Estimated by a model fitted to DFT

| formula | space group | system | theory | remark | result |
|---|---|---|---|---|---|
| 4H-SiC | P63mc, no. 186 | interstitial copper atom next to iron on the carbon site | estimated hybrid DFT (HSE06) | shallow levels aren't counted | transition level above valence band (+2/+1) 0.74 eV |
| α-Al2O3 | R-3c, no. 167 | tin on the aluminum site next to carbon on the aluminum site | surrogate hybrid DFT (HSE06) | - | binding energy (positive if they attract) (C_Al(+1) + Sn_Al(+1) → C_Al–Sn_Al(+2)) 0.37 eV |
| o-HfO2 | Pca21, no. 29 | interstitial iron atom next to strontium on the hafnium site | estimated hybrid DFT (HSE06) | - | binding energy (positive if they attract) (Sr_Hf(-2) + Fe_i(+3) → Sr_Hf–Fe_i(+1)) 1.59 eV |
| GaAs | - | interstitial lithium atom next to fluorine on the arsenic site | surrogate hybrid DFT (HSE06) | - | binding energy (positive if they attract) (between neutral defects) 0.67 eV |